Estimated by a model fitted to DFT

[estimated HSE06] monoclinic HfO2 (P21/c), nearest-neighbour configuration of a vacancy on the O sublattice and substitutional P on the Hf site: energy gain upon P_Hf(-2) + v_O(0) → P_Hf–v_O(-2) = 1.68 eV